Machine-learning estimates, not calculations

## orthorhombic Fe3Al2Si4(010) on top of cubic Sc3InN(110)
estimated r2SCAN+rVV10 results
work of interfacial separation: 2.85 J m-2

## orthorhombic ScSi(010) on top of cementite-type Cr3C(010)
estimated r2SCAN+rVV10 results
work of interfacial separation: 3.6 J m-2

## hexagonal NbSi2(10-10) on top of cubic K2O(111)
estimated r2SCAN+rVV10 results
remark: this method failed a lab check: work of separation
work of interfacial separation: 1.46 J m-2

## P-4m2 InGaP2(100) [zincblende (110)] on Immm LiC(011)
estimated r2SCAN+rVV10 results
work of interfacial separation: 0.55 J m-2

## P63/mmc Tl(10-10) on Fm-3m PbSe(100)
estimated r2SCAN+rVV10 results
remark: this method failed a lab check: work of separation
work of interfacial separation: 0.56 J m-2

## orthorhombic YF3(010) on top of monoclinic HfS3(001)
estimated r2SCAN+rVV10 results
work of interfacial separation: 0.26 J m-2

## orthorhombic YGe(111) on top of hexagonal LaCu2(10-11)
estimated r2SCAN+rVV10 results
work of interfacial separation: 1.83 J m-2

## Cmce CoGe2(110) on F-43m CdS(100)
estimated r2SCAN+rVV10 results
remark: this method failed a lab check: work of separation
work of interfacial separation: 1.94 J m-2

## cubic NaF(100) on top of hexagonal AcCl3(10-10)
estimated r2SCAN+rVV10 results
work of interfacial separation: 0.17 J m-2

## tetragonal Mn2Au(103) on top of rhombohedral Bi3Se4(0001)
estimated r2SCAN+rVV10 results
work of interfacial separation: 1.51 J m-2

## I4/mmm Gd2BiO2(001) on Cmcm NiB(110)
estimated r2SCAN+rVV10 results
work of interfacial separation: 2.98 J m-2

## antifluorite Rh2P(110) on top of rhombohedral CuAlO2(01-12)
estimated r2SCAN+rVV10 results
remark: this method failed a lab check: work of separation
work of interfacial separation: 1.1 J m-2

## cubic YP(100) on top of B2 VTc(100)
estimated r2SCAN+rVV10 results
work of interfacial separation: 2.85 J m-2

## R-3c InF3(0001) on Pnma BaI2(001)
estimated r2SCAN+rVV10 results
work of interfacial separation: 0.67 J m-2

## orthorhombic IrGe(011) on top of monoclinic MoO2(100)
estimated r2SCAN+rVV10 results
work of interfacial separation: 1.17 J m-2

## rhombohedral RbIO3(11-20) on top of trirutile MgSb2O6(100)
estimated r2SCAN+rVV10 results
work of interfacial separation: 0.87 J m-2

## cubic V3Ge(100) on top of cubic Ge(111)
estimated r2SCAN+rVV10 results
remark: this method failed a lab check: work of separation
work of interfacial separation: 2.87 J m-2

## tetragonal K2PtCl4(001) on top of tetragonal Zr3GeO8(001)
estimated r2SCAN+rVV10 results
work of interfacial separation: 0.28 J m-2

## CuAu(101)/ε-TaN-structured TaN(11−20) interface
estimated r2SCAN+rVV10 results
remark: this method has passed no lab check, and failed one on pairs that react
work of separation (WoS): 1.57 J m-2

## tetragonal MoO2(100) on top of cubic SrHg(100)
estimated r2SCAN+rVV10 results
work of interfacial separation: 2.34 J m-2

## hexagonal Ho(0001) on top of hexagonal MoS2(0001)
estimated r2SCAN+rVV10 results
remark: this method failed a lab check: work of separation
work of interfacial separation: 1.82 J m-2

## orthorhombic ScGe2(021) on top of hexagonal NbN(10-10)
estimated r2SCAN+rVV10 results
work of interfacial separation: 1.64 J m-2

## tetragonal TaP(001) on top of hexagonal Ho(10-10)
estimated r2SCAN+rVV10 results
work of interfacial separation: 3.87 J m-2

## bcc Mo(100) on top of kagome CoSn(10-10)
estimated r2SCAN+rVV10 results
work of interfacial separation: 3.92 J m-2

## C2/c Cu6Sn5(001) on Fm-3m Rh2P(100)
estimated r2SCAN+rVV10 results
work of interfacial separation: 3.36 J m-2

## orthorhombic CaTi2O4(001) on top of tetragonal FePd(001)
estimated r2SCAN+rVV10 results
work of interfacial separation: 2.6 J m-2

## Co(0001) on ZrO2(100) (polar orthorhombic hafnia structure)
estimated r2SCAN+rVV10 results
remark: this method failed a lab check: a work of adhesion's change between two substrates
work of separation (WoS): 1.48 J m-2

## cubic KZnF3(110) on top of rock-salt HoN(100)
estimated r2SCAN+rVV10 results
work of interfacial separation: 1.05 J m-2

## In(101)/B2O3(01−11) interface
estimated r2SCAN+rVV10 results
remark: this method failed a lab check: a work of adhesion's change between two substrates
work of separation (WoS): 0.24 J m-2

## rhombohedral Zr3O(0001) on top of hexagonal Ho(0001)
estimated r2SCAN+rVV10 results
work of interfacial separation: 2.98 J m-2

## cubic TiIr3(110) on top of rock-salt ThP(100)
estimated r2SCAN+rVV10 results
work of interfacial separation: 3.53 J m-2

## cubic HfB12(100) on top of rock-salt KI(100)
estimated r2SCAN+rVV10 results
remark: this method failed a lab check: work of separation
work of interfacial separation: 0.54 J m-2